Estimated by a model fitted to DFT

surrogate HSE06 predicts that a complex of substitutional Te on the O site and the F-on-O substitution at nearest-neighbour separation in baddeleyite-type HfO2 has a stabilization energy of the pair in F_O(+1) + Te_O(+4) → F_O–Te_O(+5) of -0.42 eV.